Surrogate-model predictions

- Pnma TaVO5 (010) on a R-3m NaYS2 (0001) substrate: ML-r2SCAN+rVV10 work of separation 0.6 J/m²
- P63/mmc Pt2B (0001) on a Pnma CaSnO3 (001) substrate: ML-r2SCAN+rVV10 (remark: this method failed a lab check: work of separation) work of separation 2 J/m²